| Compound | Symmetry | Functional | Elastic constant (C12) [GPa] |
|---|---|---|---|
| Sc₄V₂Fe₃Te₃O₂₄ | #163 | ML-r²SCAN+U | 131 |